In place of calculations or measurements, all entries below give a machine-learned model's estimate of what the named method would yield. Some random noise has been added.

At the ML-r2SCAN level, the best-site segregation energy (interface minus semiconductor interior) for an interface between Zr5Si3 and Ge (110) containing interstitial C (remark: an idealized interface) is -2.7 eV.
Going by ML-HSE06, the binding energy (positive if they attract) (between neutral defects) for the lanthanum–chlorine complex (La(Si)–Cl(i)) in diamond cubic Si should be 2.04 eV.
The ML-HSE06 result for the Eb (positive means attraction) for neutral pair from neutral constituents of a pair made of substitutional chromium and silver at an interstitial site in diamond-cubic Ge is about 1.2 eV.
With ML-r2SCAN, the segregation energy per dopant atom for interstitial Fe at the plane of contact between In and Ge (110) (remark: an idealized interface) is about -1.6 eV.
Note on a vacancy of Ti next to interstitial O in tetragonal SrTiO3 (I4/mcm): pair binding energy for neutral pair from neutral constituents (energy cost of separating the pair) with ML-HSE06 is 1.9 eV.
